At the ML-r2SCAN meta-GGA level, amorphous Fe84P8Ga8 (remark: a learned potential made the glass) shows a formation energy of 0.0 eV/atom. According to ML-r2SCAN with HSE06 band edges, interstitial Hf in HfO2 [P42/nmc] (remark: further charges may be stable) has a transition level above valence band (+1/0) of 4.8 eV. According to ML-HSE06 hybrid DFT, C on P's site in Ca3P14 [P21/c] (remark: further charges may be stable) has a transition level above valence band (0/-1) of 0.7 eV. At the ML-r2SCAN with HSE06 band edges level, a F_Te center in potassium tellurite [P-3, trigonal] (in the growth that favours it most) (remark: further charges may be stable) shows a formation energy with Fermi level in mid gap of 2.4 eV. At the ML-r2SCAN meta-GGA level, a (011) slab of BiReO5 [P212121, orthorhombic] shows a surface energy of 0.2 J/m². At the ML-r2SCAN+rVV10 with HSE06 band edges level, the BaF2(110) (fluorite structure)/Ni(001) interface shows an electron barrier of 3.5 eV. At the ML-DD-RSH-CAM with spin-orbit coupling level, KCeP2O7 [P21/m, monoclinic] shows an estimated band gap of 7.2 eV. According to ML-r2SCAN meta-GGA, Mg3ReH7 [P63/mmc, hexagonal] has a mean electron mass of 0.9 electron masses. According to ML-r2SCAN meta-GGA, BaLa6Mg5Cu4Sn8 [Pnma, orthorhombic] has a bulk modulus of 57 GPa. At the ML-r2SCAN+rVV10 level, the Sc-terminated ScB2(11−21) (aluminium diboride structure)/Pt(111) interface (remark: this method failed a lab check) shows a work of separation of 4.0 J/m². At the ML-r2SCAN with HSE06's shift level, a-HfO2-La2O3-B2O3 (molar ratio 75:15.6:9.4) (remark: a learned potential made the glass; this method failed a lab check) shows an estimated Tauc gap of 5.6 eV. According to ML-r2SCAN+rVV10 with HSE06 band edges, the ZrNCl monolayer/NiSi2(110) interface (remark: this method failed a lab check) has an electron barrier of 0.3 eV. According to ML-r2SCAN meta-GGA, a-HfO2 covered by Ti3Al, with 7 O/nm² at the interface (remark: a learned potential made the glass) has a unrelaxed work of separation of 3.4 J/m². According to ML-r2SCAN meta-GGA, NiSi2 on AlGaN2(10-10) has an interface energy of 1.4 J/m². At the ML-r2SCAN meta-GGA level, Rb12Zn17SnTe24 [C2, monoclinic] shows an energy of formation of -0.8 eV per atom. According to ML-r2SCAN meta-GGA, AgZrO [Cmcm, orthorhombic] has an estimated band gap of 0.0 eV. At the ML-r2SCAN+rVV10 level, Sr3As2P [P-62m, hexagonal] shows a mean lattice thermal conductivity with one isotope of each element at 300 K by the Boltzmann equation in r2SCAN of 4 W/(m K). According to ML-r2SCAN+rVV10, LiTlTcBr6 [P-31c, trigonal] has a mean electron mass of 6 electron masses. At the ML-r2SCAN meta-GGA level, Ra4LaO5 [I4] shows a shear modulus of 32 GPa. According to ML-PBEsol + SOC, In2Ga3Sb2As3Pd3Au2 [Cm, monoclinic] has a resistivity at 300 K of 41 μΩ cm. According to ML-r2SCAN meta-GGA, MoAl5/CdTe(110) has an interface energy of 1.1 J/m². At the ML-r2SCAN+rVV10 level, Rb2AuAsS4 [P21/m, monoclinic] (remark: without LO-TO splitting) shows a top optical phonon of 456 cm⁻¹. According to ML-r2SCAN+rVV10, the TiSe2 homobilayer (remark: this method failed a lab check) has a work of separation of 0.33 J/m². At the ML-r2SCAN meta-GGA level, Pr2Pd3Zr2 [C2/m] shows a plasma frequency of 2.8 eV. According to ML-r2SCAN+rVV10, amorphous Sc39B31Sn30 oxide (remark: a learned potential made the glass) has a Young's modulus of 110 GPa. According to ML-r2SCAN+rVV10, the V2Te3 homobilayer (remark: this method failed a lab check) has a work of separation of 0.34 J/m². At the ML-r2SCAN+rVV10 level, ZnAl2SnSb4 [P2221, orthorhombic] shows an estimated band gap of 0.5 eV. According to ML-r2SCAN meta-GGA, Y3SbO2 [P-3m1, trigonal] has an energy of formation of -2.4 eV per atom. At the ML-r2SCAN meta-GGA level, Rb2KYF6 [Cm, monoclinic] shows a bulk modulus of 31 GPa. According to ML-r2SCAN meta-GGA, a (100) slab of BaTaMnGe6N11 [C2, monoclinic] has an ionization potential of 4.3 eV. At the ML-r2SCAN+rVV10 with HSE06 band edges level, monolayer α-In2Se3 (tetrahedral In down) on NbN(100) (remark: this method failed a lab check) shows an electron barrier of 0.0 eV. According to ML-r2SCAN+rVV10, SrZrO3(100) (Pm-3m) on top of K2HgO2(001) (I4/mmm) (remark: this method failed a lab check) has a work of separation of 1.5 J/m².